Learned estimates of DFT results (not first-principles results):

Sc$_3$CO$_2$ (space group No. 70) by ML-r²SCAN+U -> bulk modulus K 180 GPa